Surrogate-model predictions

YRh2 (100) deposited on YGe (001) | surrogate r²SCAN+rVV10 | work of separation: 2.86 J/m²
Nb3Sn (100) deposited on AlB2 (0001) | surrogate r²SCAN+rVV10 | work of separation: 3.8 J/m²
Co2Al9 (001) deposited on SnS2 (0001) | surrogate r²SCAN+rVV10 (remark: this method failed a lab check: work of separation) | work of separation: 1.93 J/m²
Co2MnGe (111) deposited on SrGeTeO6 (11-20) | surrogate r²SCAN+rVV10 (remark: this method failed a lab check: work of separation) | work of separation: 2.4 J/m²
Pd (100) deposited on Mo3Al2C (100) | surrogate r²SCAN+rVV10 | work of separation: 4.45 J/m²
P63/mmc NiAs(10-10) on I-42d CuInTe2(110) | surrogate r²SCAN+rVV10 (remark: this method failed a lab check: work of separation) | work of separation: 0.6 J/m²
In (110) deposited on LuVO4 (110) | surrogate r²SCAN+rVV10 (remark: this method failed a lab check: work of separation) | work of separation: 0.43 J/m²
R-3c InF3(01-12) on P63/mmc BN(0001) | surrogate r²SCAN+rVV10 | work of separation: 0.27 J/m²
PtCoO2 (0001) deposited on MgTiO3 (0001) | surrogate r²SCAN+rVV10 (remark: this method failed a lab check: work of separation) | work of separation: 2.57 J/m²
Fm-3m Au(110) on Pnma YCuS2(100) | surrogate r²SCAN+rVV10 (remark: this method failed a lab check: work of separation) | work of separation: 1.05 J/m²
Pm-3m HoHg(110) on P63/mmc Ti3Al(0001) | surrogate r²SCAN+rVV10 | work of separation: 2.76 J/m²
P21/m HfTe3(001) on P21/c Ca3WO6(001) | surrogate r²SCAN+rVV10 (remark: this method failed a lab check: work of separation) | work of separation: 0.47 J/m²
GaAsO4 (0001) deposited on SrCl2 (111) | surrogate r²SCAN+rVV10 | work of separation: 1.01 J/m²
ZnGa2O4 (110) deposited on AlSb (110) | surrogate r²SCAN+rVV10 | work of separation: 1.56 J/m²
CdTe (110) deposited on ZnGeAs2 (110) | surrogate r²SCAN+rVV10 | work of separation: 0.47 J/m²
V-ended V3Si (001) with a RuAl (110) overlayer | surrogate r²SCAN+rVV10 (remark: this method has passed no lab check, and failed one on pairs that react) | work of separation: 4.21 J/m²
Na3P (0001) deposited on GaGeTe (0001) | surrogate r²SCAN+rVV10 | work of separation: 0.33 J/m²
PrMg (100) deposited on cubic La (100) | surrogate r²SCAN+rVV10 | work of separation: 1.56 J/m²
PdHg (111) deposited on Pt3Si (11-1) | surrogate r²SCAN+rVV10 | work of separation: 2.71 J/m²
CoAl(110) on LaB6(111) (calcium hexaboride structure) | surrogate r²SCAN+rVV10 (remark: this method has passed no lab check, and failed one on pairs that react) | work of separation: 2.19 J/m²
Ta2AlC (0001) deposited on Au (111) | surrogate r²SCAN+rVV10 | work of separation: 4.1 J/m²
Pt2Si (100) deposited on KF (100) | surrogate r²SCAN+rVV10 (remark: this method failed a lab check: work of separation) | work of separation: 0.41 J/m²
TmAu (111) deposited on Ta2Se (001) | surrogate r²SCAN+rVV10 | work of separation: 1.27 J/m²
P63/mmc Sm(0001) on P-3m1 NiTe2(0001) | surrogate r²SCAN+rVV10 | work of separation: 2.27 J/m²
TbHg (100) deposited on Ca2ZnN2 (001) | surrogate r²SCAN+rVV10 (remark: this method failed a lab check: work of separation) | work of separation: 2.38 J/m²
SrNb4O6 (001) deposited on CuAl2 (110) | surrogate r²SCAN+rVV10 | work of separation: 1.53 J/m²
NiBr2 (0001) deposited on SnTe (100) | surrogate r²SCAN+rVV10 | work of separation: 0.28 J/m²
Pd-ended PdCoO2 (0001) with a Tl (0001) overlayer | surrogate r²SCAN+rVV10 (remark: this method has passed no lab check, and failed one on pairs that react) | work of separation: 2.91 J/m²
NiSb2 (010) deposited on LaMg3 (100) | surrogate r²SCAN+rVV10 | work of separation: 2.19 J/m²
P-6m2 WC(11-20) on C2/m Pt3Si(11-1) | surrogate r²SCAN+rVV10 | work of separation: 4.77 J/m²
monoclinic Ga2O3 (100) deposited on MgMoN2 (10-12) | surrogate r²SCAN+rVV10 | work of separation: 1.18 J/m²
ZrW2 (110) deposited on NbIr3 (100) | surrogate r²SCAN+rVV10 | work of separation: 5.55 J/m²